Chapter 3 focuses on Rb12Al2Sb6InAs, with an ML-estimated elastic constant C12 of 10.3 GPa.

NiPGe is characterized by an ML-estimated room-temperature resistivity of 4.69 μΩ·cm.

Recall that the ML-estimated lattice thermal conductivity of Ca5In5Al6Sn is 3.5 W/(m K).

Hint: CaIF has an ML-estimated C11 of 54 GPa.